* (112)-oriented TaNLa surface (Pnma): ML-DFT-r2SCAN electron work function 2.90 eV
* Ru2Ge3 (Pbcn), Al on Ge's site: ML-DD-RSH-CAM (remark: further charges may be stable) (0/-) thermodynamic transition level above the valence band edge 0.00 eV
* (1-10)-oriented V2CrWO4F5 surface (P1): ML-r2SCAN+U surface formation energy 1.01 J/m^2
* Sr2Al3O5(OH)3 (Cmce): ML-DFT-r2SCAN (remark: without LO-TO splitting) highest-frequency Γ mode without LO–TO splitting 3655 1/cm